Estimated by a model fitted to DFT

hexagonal SiC [P63mc, #186], Co_i diffusion, 4H, singly positive by ML-r²SCAN => migration barrier 2.22 eV
HfO2 [Pca21], Ba on Hf's site next to P on Hf's site by ML-predicted HSE => binding energy Eb for neutral defects (energy released on pairing) 4.3 eV